Crystal & Space group & Case & Functional & Remark & Result \\
\hline
monoclinic Cu$_2$In$_2$SiSe$_6$ & No. 9 & at T = 300 K & ML-DFT (r2SCAN) & - & lattice thermal conductivity without isotope scattering 1.56 W/m·K \\
bilayer CaHI & - & - & ML-r²SCAN+rVV10 & this method failed a lab check & reversible work of separation per unit interface area 0.229 J/m² \\
amorphous Sb44Ge35Si21 oxide & - & - & ML-r²SCAN with HSE06's shift & a learned potential made the glass; this method failed a lab check & estimated Tauc gap 3.84 eV \\
cubic Hf$_2$RuMn & No. 225 & (111) face & ML-DFT (r2SCAN) & - & vacuum work function 3.58 eV \\
γ′-Cu$_3$Al(100) contact on rock-salt CdO(100) & - & - & ML-r²SCAN+rVV10 with HSE06 band edges & this method failed a lab check & n-type Schottky barrier -0.99 eV \\
rhombohedral Y$_3$ZnSn$_3$Pd$_6$Rh$_2$ & No. 148 & - & ML-DFT (r2SCAN) & - & modulus of rigidity 27.9 GPa \\
cubic Ir$_3$Ge$_7$(110) contact on wurtz-stannite Cu$_2$CdSiS$_4$(010) & - & - & ML-r²SCAN+rVV10 with HSE06 band edges & this method failed a lab check & n-type Schottky barrier 1.11 eV \\
Pt(111)/Mo$_2$C(111) (ζ-Fe2N structure) interface & - & - & ML-r²SCAN+rVV10 & this method failed a lab check & interfacial cleavage energy 4.08 J/m² \\
orthorhombic Gd$_2$IrH$_6$ & No. 55 & - & ML-DFT (r2SCAN) & - & estimated energy gap 0.00 eV \\
tetragonal ScMn$_2$Si$_2$ & No. 139 & - & ML-DFT (r2SCAN) & - & modulus of rigidity 73 GPa \\
monoclinic BaCaAlGeN & No. 11 & - & ML-DFT (r2SCAN) & - & E$_f$ -0.90 eV per atom \\
cubic PbTe(100)/tetragonal Sr$_4$P$_2$O(001) & - & - & ML-r²SCAN+rVV10 with HSE06 band edges & - & valence band offset of PbTe with respect to Sr$_4$P$_2$O 0.40 eV \\
La2Hf2O7 & Fd-3m & Hf vacancy, in the growth that favours it most & ML-r²SCAN with HSE06 band edges & further charges may be stable & defect formation energy with E$_F$ halfway between the VBM and CBM 2.62 eV \\
tetragonal Mg$_2$ZnN$_2$ & No. 139 & - & ML-DFT (r2SCAN) & - & r2SCAN-calculated ε$_{inf}$ 6.01 \\
As2S3 & P21/c & Cr on As's site & ML-hybrid DFT (HSE06) & further charges may be stable & transition level ε(+/0) measured from the VBM 0.12 eV \\
glassy SiO$_2$–CaO (93 mol% SiO$_2$, 7 mol% CaO) & - & - & ML-r²SCAN+rVV10 & a learned potential made the glass & Young's modulus 68 GPa \\
amorphous As29Ge14Se46Te11 & - & - & ML-hybrid DFT (HSE06) & a learned potential made the glass & estimated electronic gap not counting tail states 2.00 eV \\
amorphous SiO2/HfO2 with an oxide layer of 75% Sr and 25% V & - & - & ML-DFT (r2SCAN) & a learned potential made the glass; this method failed a lab check; the HfO2 is largely crystalline & ΔV$_T$ -0.917 V \\
orthorhombic Ba$_2$HoAlSe$_5$ & No. 36 & (100) face, from the bulk band edges & ML-r²SCAN+rVV10 & 4f levels left out & IP 4.98 eV \\
amorphous SiO$_2$/HfO$_2$ interface modified by an oxide layer of 50 at.% Mo and 50 at.% Ta on a cation basis & - & - & ML-DFT (r2SCAN) & a learned potential made the glass; this method failed a lab check; the HfO2 is largely crystalline & ΔV$_T$ -0.286 V \\
glassy Ta$_2$O$_5$–MgO–ZrO$_2$ (73.9 mol% Ta$_2$O$_5$, 15.7 mol% MgO, 10.4 mol% ZrO$_2$) & - & - & ML-r²SCAN with HSE06's shift & a learned potential made the glass; this method failed a lab check & estimated Tauc gap 4.69 eV \\
interface of LaGaO$_3$ with Sr$_{0.5}$Ba$_{0.5}$TiO$_3$, coherently strained to (001)-oriented PrScO$_3$ & - & - & an ML model of a dielectric-dependent hybrid + SOC & this method failed a lab check & valence band offset of LaGaO$_3$ with respect to Ba$_{0.5}$Sr$_{0.5}$TiO$_3$ -0.33 eV \\
Ru(10$\bar{1}$1)/1L InSe & - & - & ML-r²SCAN+rVV10 with HSE06 band edges & this method failed a lab check & n-type Schottky barrier 0.98 eV \\
glassy Y$_2$O$_3$–Al$_2$O$_3$–Ta$_2$O$_5$ (64 mol% Y$_2$O$_3$, 33 mol% Al$_2$O$_3$, 3 mol% Ta$_2$O$_5$) & - & - & ML-hybrid DFT (HSE06) & a learned potential made the glass & estimated bandgap with tail states 5.08 eV \\